Estimated by a model fitted to DFT

compound & method & remark & work of separation [J/m²] \\
\hline
tetragonal SrWO4(001) on top of rhombohedral LiCoO2(10-14) & surrogate r2SCAN+rVV10 & - & 0.94 \\
cubic TiW(100) [bcc (100)] on top of B2 HoRh(100) & surrogate r2SCAN+rVV10 & - & 4.64 \\
bcc Na(110) on top of η′-Cu6Sn5(100) & surrogate r2SCAN+rVV10 & - & 1.25 \\
monoclinic ScNbO4(110) on top of SiO2(100) (I-42d) & surrogate r2SCAN+rVV10 & - & 2.64 \\
cubic LaNi2(110) on top of cubic PrB6(111) & surrogate r2SCAN+rVV10 & - & 2.52 \\
tetragonal FeNi(101) on top of cubic AlP(110) & surrogate r2SCAN+rVV10 & this method failed a lab check: work of separation & 2.13 \\
orthorhombic Sr2Ta2O7(010) on top of cubic CoAl2O4(100) & surrogate r2SCAN+rVV10 & - & 1.33 \\
rhombohedral Ti8C5(0001) on top of C15 LuIr2(111) & surrogate r2SCAN+rVV10 & - & 5.62 \\
cubic TiIr3(111) on top of rhombohedral Ba3Nb2O8(0001) & surrogate r2SCAN+rVV10 & this method failed a lab check: work of separation & 0.48 \\
hexagonal Nb2AlC(10-10) on top of AuCu3-type TmIn3(100) & surrogate r2SCAN+rVV10 & - & 2.02 \\
rock-salt NdSb(100) on top of SiC(110) (F-43m) & surrogate r2SCAN+rVV10 & this method failed a lab check: work of separation & 1.92 \\
Im-3m Nb(110) on P42/mnm MgTa2O6(101) & surrogate r2SCAN+rVV10 & this method failed a lab check: work of separation & 2.02 \\
Pm-3m YMg(110) on Fd-3m LuRh2(110) & surrogate r2SCAN+rVV10 & - & 3.56 \\